Surrogate-model predictions

| Compound | Method | Remark | Work of separation [J/m²] |
|---|---|---|---|
| P63/mmc Ru(10-10) on P-1 HfZrO4(001) [baddeleyite (001)] | surrogate r2SCAN+rVV10 | this method failed a lab check: work of separation | 1.9 |
| Ta₂C (101̄0) on BaZnOS (110) | surrogate r2SCAN+rVV10 | this method failed a lab check: work of separation | 3.3 |